LaSc5N6 (space group C2/m), Sc and La on each other's sites, charge: 0; ML-r2SCAN; E_f (close antisite pair) -0.37 eV
monoclinic BiMgO3 (space group P2_1/m, No. 11), (Bi_Mg + Mg_Bi) defect complex, charge: 0; ML-r²SCAN+U; E_f (close antisite pair) 1.10 eV